Machine-learning estimates for known or invented materials:

ML-r²SCAN+rVV10 gives amorphous Al57Sc35Si8 oxynitride with 29% N (remark: a learned potential made the glass) a Young's modulus of 155 GPa.
ML-DFT (r2SCAN) predicts that rocksalt PaP has a formation energy of -1.44 eV/atom.
ML-DFT (r2SCAN) gives monoclinic ZnSbSeS$_2$ (#12) a predicted band gap of 0.29 eV.
ML-r²SCAN+rVV10 predicts that Ge$_{10}$As$_8$Te$_{57}$Se$_{25}$ glass (at.%) (remark: a learned potential made the glass) has a density of 5.17 g/cm³.
ML-r²SCAN+rVV10 gives amorphous Ag15Sb6S79 (remark: a learned potential made the glass) a formation energy of 0.08 eV/atom.
ML-DFT (r2SCAN) gives tetragonal LiNiCr$_4$ (#140) a predicted band gap of 0.00 eV.
ML-r²SCAN+rVV10 predicts that Rb2Na6Sn2TeCl18 (I4/mmm) has a predicted band gap of 1.76 eV.
ML-r²SCAN+rVV10 predicts that Mo$_5$Ge$_3$(110) on a barium stannate (100) substrate (remark: this method failed a lab check) has a work of separation of 2.34 J/m².
ML-r²SCAN+U gives the triclinic MnFeTi$_2$O$_6$(001) surface (#1) (from the bulk band edges) an ionization potential of 4.75 eV.
ML-r²SCAN with HSE06 band edges gives substitutional Sb on the Ge site (SbGe) in tetragonal Ag$_2$MgGeO$_4$ (#82) (remark: further charges may be stable) a transition level above valence band (0/-1) of 2.02 eV.
an ML model of a dielectric-dependent hybrid + SOC predicts that β-Al$_x$In$_{1-x}$GaO$_3$ (x = 0.5)/β-AlGaO$_3$ grown on β-Al$_{0.5}$In$_{0.25}$Ga$_{1.25}$O$_3$($\bar{2}$01) (remark: this method failed a lab check) has an electron barrier from the first layer into the second of 0.66 eV.
ML-DFT (PBEsol) predicts that Ga3WRe5 (Ama2) has a formation energy of 0.03 eV/atom.
an ML model of a learned potential gives amorphous As53Si10Te37 a density of 4.85 g/cm³.
ML-hybrid DFT (HSE06) gives Si$_{0.74}$Mg$_{0.11}$Sr$_{0.09}$Ti$_{0.06}$O$_{1.24}$N$_{0.37}$ glass (remark: a learned potential made the glass) a predicted gap with tail states of 3.62 eV.
ML-HSE06 with spin-orbit coupling where it matters, averaged at 300 K, over all directions predicts that rhombohedral SnP$_2$Te$_6$ (#146) has a mean hole mass in HSE06 of 0.64 mₑ.
an ML model of a dielectric-dependent hybrid + SOC predicts that BiLuO$_3$/silver niobate grown on KNbO$_3$(001) (remark: this method failed a lab check) has a hole barrier from the first layer into the second of 0.29 eV.
ML-r²SCAN+rVV10 predicts that monolayer α-In2Se3 (tetrahedral In down) on TiN(100) has a unrelaxed work of separation of 0.57 J/m².
ML-r²SCAN+U gives rhombohedral Mo$_2$PbWO$_9$ (#148) (remark: without LO-TO splitting) a highest zone-center phonon of 950 cm-1.
ML-r²SCAN+rVV10 predicts that the cubic Sr$_3$HgTe$_4$(100) surface (#215) (from the bulk band edges) has an ionization potential of 5.40 eV.
ML-DFT (r2SCAN) gives the monoclinic HoTmTlAgSe$_4$(010) surface (#15) a surface energy of 0.43 J/m2.
ML-hybrid DFT (HSE06) gives monoclinic CdV$_3$O$_7$ (#15) a predicted band gap of 2.79 eV.
ML-DFT (r2SCAN) predicts that Nb4Si3 (Cmcm) has a formation energy of -0.63 eV/atom.
ML-hybrid DFT (HSE06) gives rhombohedral TlBiO$_3$ (#161) an electronic permittivity of 5.89.
ML-DFT (r2SCAN) predicts that monoclinic MgZn$_2$S$_2$O (#11) has a mean lattice thermal conductivity with one isotope of each element at 300 K by the Boltzmann equation in r2SCAN of 8.5 W/(m K).
ML-DFT (r2SCAN) gives orthorhombic Ag$_5$Au$_6$In (#71) a formation energy of -0.10 eV/atom.
ML-r²SCAN+rVV10 predicts that manganese dioxide (110) on a cuprous oxide (110) substrate (remark: this method failed a lab check) has a work of separation of 1.64 J/m².
ML-r²SCAN+rVV10 gives NaMn5S3 (P6322) a shear modulus of 23.8 GPa.
ML-DFT (r2SCAN) predicts that tetragonal ScZnPd$_2$ (#123) has a resistivity at 300 K of 12.2 μΩ cm.
ML-r²SCAN with HSE06 band edges gives a native N interstitial (N$_{i}$) in orthorhombic Sc$_{16}$In$_7$BN$_{24}$ (#47) (remark: further charges may be stable) a transition level above valence band (0/-1) of 0.93 eV.
ML-r²SCAN+rVV10 predicts that molybdenum disilicide (001) on a copper scandium oxide (10$\bar{1}$0) substrate (remark: this method failed a lab check) has a work of separation of 1.53 J/m².
ML-DFT (r2SCAN) gives the cubic Mn$_3$HfSe$_6$(331) surface (#216) a surface energy of 0.38 J/m2.
ML-r²SCAN with hybrid band edges gives the a-Ga$_{0.6}$Al$_{0.4}$O$_{1.5}$–gallium antimonide interface (remark: a learned potential made the glass; this method failed a lab check) an electron barrier of 0.70 eV.